Estimated by a model fitted to DFT

ML-predicted r2SCAN gives C_O + V_O complex, q = 0 in GeO2 in P42/mnm (rutile) a long-range migration barrier of 2.87 eV.
surrogate HSE06 predicts that a complex of the vanadium interstitial and a Cl dopant on a C site in 4H-SiC in P6_3mc has an Eb (> 0 is attractive) for neutral defects of 1.83 eV.